According to ML-r2SCAN+rVV10 with HSE06 band edges, a selenium self-interstitial in Cd2MgSe3 [Cc, No. 9] (growth conditions most conducive to defect formation) (remark: further charges may be stable) has a formation energy in the +2 charge state with the Fermi level at the valence band maximum of 1.1 eV.
At the ML-r2SCAN meta-GGA level, CoZn4Zr5 [P4/mmm, No. 123] shows a spin polarization of the current of 6 %.
At the ML-r2SCAN meta-GGA level, MnO8Sr2Zr2 [Cm, No. 8] shows a theoretical density of 5.3 g/cm³.
According to ML-r2SCAN + SOC, As2O6Sr [P-31m, No. 162] has a CB spin-splitting coefficient α of 0.000 eV Å.
According to ML-r2SCAN+U, Ca4CuMn2O9 [P1, No. 1] has a dE_g/dP of 3 meV/GPa.
At the ML-r2SCAN+rVV10 level, Br6IrSr [C2/c, No. 15] shows a F_vib(1000 K) of -501 meV/atom.
According to ML-r2SCAN meta-GGA, Co4CuW [F-43m, No. 216] has an absorption cross section per unit volume of a small sphere in water from 400 to 700 nm of 11 μm²/μm³.
According to ML-r2SCAN meta-GGA, CdO6TeZr [P312, No. 149] has a total integrated IR intensity of 7300 km/mol.
According to ML-r2SCAN meta-GGA, BIr2Mn [Cmcm, No. 63] has a 633 nm reflectance of 53 %.
According to ML-r2SCAN meta-GGA, Sn2Zn9Zr3 [Immm, No. 71] has an unscreened free-carrier plasma energy ħω_p of 3.5 eV.
At the ML-r2SCAN+U level, CoF24KNa3Rb8Tl3 [P1, No. 1] shows a largest gap in the phonon spectrum of 47 1/cm.
According to ML-r2SCAN meta-GGA, Al2S3TeZn [P1, No. 1] has a F_vib(1000 K) of -327 meV/atom.
At the ML-r2SCAN + SOC level, sodium tellurate dihydrate (Na2H4TeO6) [C2/m, No. 12] shows a bandgap (r2SCAN, SOC included) of 3.7 eV.
At the ML-r2SCAN+rVV10 level, C22H17P [C2, No. 5] shows a splitting of the top two valence bands of 0.01 eV.
At the ML-HSE06 hybrid DFT level, CsGe3NbS9 [P-6c2, No. 188] shows a refraction index of 2.2.
According to ML-r2SCAN meta-GGA, AlPt2Ti [Fm-3m, No. 225] has an estimated electronic band gap Eg with SOC included of 0.0 eV.